# Values estimated by a neural network (not simulated directly)

AlIr3 [I4/mmm], Ir_Al–Al_Ir double antisite, charge: 0 by ML-r2SCAN meta-GGA => energy to exchange two nearby atoms 1.26 eV
Rb2HfF6 (rubidium hexafluorohafnate) [P-3m1] by ML-r2SCAN meta-GGA => electronic permittivity by r2SCAN 2.13
SO (sulfur monoxide) [P1], O_S–S_O double antisite, charge: 0 by ML-r2SCAN+rVV10 => energy to exchange two nearby atoms 1.27 eV
Zn7Al22O40 [C2] by ML-r2SCAN meta-GGA => electron effective mass 0.43 electron masses
hexagonal Ta2AlC (0001)/monoclinic Pb2O3 (10-2) junction by ML-r2SCAN+rVV10 (remark: this method failed a lab check) => work of separation 4.88 J/m²
cubic ZrRu (100)/antifluorite Na2O (111) junction by ML-r2SCAN+rVV10 (remark: this method failed a lab check) => work of separation 1.16 J/m²
CoF3 [Cmmm], (111) surface by ML-r2SCAN+U => ionization energy 9.37 eV
non-crystalline Si0.96Y0.04O1.617N0.242 by ML-r2SCAN meta-GGA (remark: a learned potential made the glass) => formation energy -2.64 eV/atom
Ga11S15N [P1], Va(Ga)^{0} center, in the gallium-rich limit by ML-r2SCAN meta-GGA => formation energy 3.77 eV
BaYCuSe3 [Cmcm], Mg(Y) center by ML-r2SCAN+rVV10 with HSE06 band edges (remark: further charges may be stable) => transition level above valence band (0/-1) 0.08 eV
NaCu3Zr2O6 [C2/m] by ML-HSE06 hybrid DFT => estimated band gap 3.60 eV
SrMgRh6B4 [P1] by ML-r2SCAN meta-GGA => plasma frequency 2.94 eV
(101) BaSm2PtO5 surface [P4/mbm], from the bulk band edges by ML-HSE06 hybrid DFT (remark: 4f levels left out) => ionization energy 4.73 eV
GdInO3 [P63cm] by ML-HSE06, on the structure from r2SCAN => electronic permittivity in HSE06 3.95
Ga2Si3Mo5 [Cmm2], (010) surface by ML-r2SCAN meta-GGA => work function 4.44 eV
(210) SrNi10As6 surface [Pnma] by ML-RPBE => adsorption energy of H by RPBE -0.47 eV
amorphous Sb40Se25S35 by ML-r2SCAN+rVV10 (remark: a learned potential made the glass) => Young's modulus 19.6 GPa
AuPt2 [Pa-3] by ML-r2SCAN+rVV10, quasi-harmonic to first order => mean linear thermal expansion at 300 K by r2SCAN 10.4 10⁻⁶/K
W3Mo deposited on amorphous HfSiO4 by ML-r2SCAN meta-GGA (remark: a learned potential made the glass) => unrelaxed work of separation 1.81 J/m²
B7O3N5 [R3m] by ML-r2SCAN meta-GGA => formation energy -1.71 eV per atom
GeSnS4 [I-4] by ML-r2SCANh => electronic permittivity 5.12
MgTiO3 (0001) with a Cr (110) overlayer by ML-r2SCAN+rVV10 with HSE06 band edges => electron barrier 0.70 eV
Li2ZrTl2WO7 [Cc] by ML-r2SCAN meta-GGA => bulk modulus 66 GPa
neodymium aluminum garnet (Nd3Al5O12) by ML-r2SCAN meta-GGA => bulk modulus 178 GPa
(111) Mg7In4B2 surface [Cmm2] by ML-BEEF-vdW, on RPBE's structures => adsorption energy of H by BEEF-vdW -0.30 eV
(11-2) Ta10C9 surface [C2/m] by ML-r2SCAN meta-GGA => work function 3.54 eV
SrCPH6I3 [P1], Va(Sr) center by ML-HSE06 hybrid DFT (remark: further charges may be stable) => transition level above valence band (0/-1) 1.30 eV
BaAs2O4 [P-1], (11-1) surface, from the bulk band edges by ML-HSE06 hybrid DFT => ionization energy 6.21 eV
non-crystalline Zn31Ge69 by ML-r2SCAN+rVV10 (remark: a learned potential made the glass) => density 5.58 g/cm³
Sr2PrInTe5 [Cmc2_1] by ML-r2SCAN+rVV10, without spin-orbit coupling, averaged at 300 K => mean hole mass 0.74 mₑ
Mn2AlCr3Se8 [R-3m] by ML-HSE06 hybrid DFT => electronic permittivity 8.2
HgZn2Se3 [Cc], Li(Hg) center by ML-HSE06 hybrid DFT (remark: further charges may be stable) => transition level above valence band (0/-1) 0.01 eV